compound, space group, theory, C11 [GPa]
WGaB2, Amm2, ML-DFT-r2SCAN, 478
N5Si4, P41212, ML-DFT-r2SCAN, 405
CaBO2, P41, ML-DFT-r2SCAN, 129
(H3O)2KInF6, Pa-3, ML-DFT-r2SCAN, 56